Compound; Space group; Theory; Surface formation energy [J m-2]
(010)-oriented HfIrSi2 surface; Cmcm; ML-DFT (r2SCAN); 1.7